Machine-learning estimates, not calculations

| Formula | Symmetry | Case | Functional | Remark | Result |
|---|---|---|---|---|---|
| α-alumina | - | zinc–lithium complex (Zn_Al–Li_Al) | ML-estimated HSE | - | E_bind (positive = bound) for Li_Al (q = 0) + Zn_Al (q = 0) ⇌ (Li_Al–Zn_Al) (q = 0) 0.54 eV |
| wurtzite gallium nitride | P63mc | nitrogen–tin complex (N_i–Sn_Ga) | ML-predicted HSE | - | E_bind (positive = bound) for Sn_Ga (q = +1) + N_i (q = +1) ⇌ (Sn_Ga–N_i) (q = +2) -0.98 eV |
| rock salt magnesium oxide | - | lanthanum–indium complex (La_Mg–In_Mg) | ML-predicted HSE | - | E_bind (positive = bound) for In_Mg (q = 0) + La_Mg (q = +1) + e⁻ ⇌ (In_Mg–La_Mg) (q = 0) 0.45 eV |
| diamond-cubic Ge | Fd-3m | Sb on Ge's site next to interstitial C | ML-predicted HSE | - | E_bind (positive = bound) for Sb_Ge (q = +1) + C_i (q = -1) + e⁻ ⇌ (Sb_Ge–C_i) (q = -1) 0.55 eV |
| alpha-quartz silica | - | vacancy–strontium complex (Vac_Si–Sr_Si) | ML-estimated HSE | shallow levels aren't counted | (2+/+) charge transition level above the VBM 0.61 eV |
| bixbyite indium oxide | Ia-3 | germanium–carbon complex (Ge_In–C_In) | ML-HSE | shallow levels aren't counted | (2+/+) charge transition level above the VBM 2.58 eV |
| monoclinic hafnium oxide | P21/c | titanium–silver complex (Ti_Hf–Ag_Hf) | surrogate HSE | - | E_bind (positive = bound) for n-type limit, E_F = E_c -0.79 eV |
| monoclinic ordered Hf0.5Zr0.5O2 | Pc | germanium–aluminum complex (Ge_Hf–Al_Hf), chemically ordered alloy | ML-HSE | - | E_bind (positive = bound) for Al_Hf (q = 0) + Ge_Hf (q = 0) ⇌ (Al_Hf–Ge_Hf) (q = 0) 0.41 eV |
| β-gallium oxide | - | sodium–tungsten complex (Na_i–W_Ga) | surrogate HSE | shallow levels aren't counted | (2+/+) charge transition level above the VBM 3.13 eV |
| zinc blende gallium phosphide | F-43m | gold hopping between interstitial positions, -1 charge state | ML-predicted r²SCAN | - | migration barrier 0.68 eV |
| zinc-blende GaAs | F-43m | interstitial C next to interstitial Li | surrogate HSE | - | E_bind (positive = bound) for C_i (q = -1) + Li_i (q = +1) ⇌ (C_i–Li_i) (q = 0) 0.81 eV |
| c-silicon | - | silicon–manganese complex (Si_i–Mn_i) | ML-estimated HSE | shallow levels aren't counted | (0/−) charge transition level below the CBM 0.01 eV |
| monoclinic IGZO | P2/m | hydrogen–calcium complex (H_i–Ca_Zn), chemically ordered alloy | estimated HSE | - | E_bind (positive = bound) for Ca_Zn (q = 0) + H_i (q = +1) ⇌ (Ca_Zn–H_i) (q = +1) 0.18 eV |
| wurtzite aluminum nitride | - | tungsten–tellurium complex (W_Al–Te_N) | ML-estimated HSE | - | E_bind (positive = bound) for Te_N (q = +1) + W_Al (q = -1) ⇌ (Te_N–W_Al) (q = 0) 1.84 eV |
| 4H-silicon carbide | - | chlorine–bismuth complex (Cl_C–Bi_C) | ML-predicted HSE | - | E_bind (positive = bound) for Bi_C (q = -1) + Cl_C (q = 0) ⇌ (Bi_C–Cl_C) (q = -1) 0.61 eV |
| zinc blende indium phosphide | F-43m | Vac_In-mediated Sr_In diffusion, -4 charge state | ML-estimated r²SCAN | - | migration barrier 2.03 eV |
| zinc blende aluminum arsenide | - | fluorine–fluorine complex (F_As–F_As) | ML-HSE | - | E_bind (positive = bound) for F_As (q = 0) + F_As (q = 0) ⇌ (F_As–F_As) (q = 0) 1.17 eV |
| zinc blende ZnSe | F-43m | iron hopping between interstitial positions, +2 charge state | surrogate HSE | - | migration barrier 0.63 eV |
| wurtzite zinc oxide | P63mc | cobalt–strontium complex (Co_i–Sr_Zn) | ML-HSE | shallow levels aren't counted | (2+/+) charge transition level above the VBM 1.29 eV |
| tetragonal zirconium silicate | I41/amd | chlorine–gallium complex (Cl_i–Ga_Zr) | estimated HSE | - | E_bind (positive = bound) for Ga_Zr (q = -1) + Cl_i (q = 0) ⇌ (Ga_Zr–Cl_i) (q = -1) 0.84 eV |
| C | Fd-3m | Mg on C's site next to Zn on C's site | ML-predicted HSE | - | E_bind (positive = bound) for Mg_C (q = 0) + Zn_C (q = -1) ⇌ (Mg_C–Zn_C) (q = -1) 5.71 eV |
| YF3 | Pnma | Au migration by the interstitial mechanism, orthorhombic, charge +1 | ML-estimated r²SCAN | - | migration barrier 1.15 eV |
| rutile tin dioxide | - | copper–carbon complex (Cu_i–C_O) | ML-estimated HSE | shallow levels aren't counted | (3+/+) charge transition level above the VBM 2.09 eV |
| cubic cuprous oxide | Pn-3m | chlorine–chlorine complex (Cl_i–Cl_i) | estimated HSE | shallow levels aren't counted | (−/2−) charge transition level above the VBM 1.57 eV |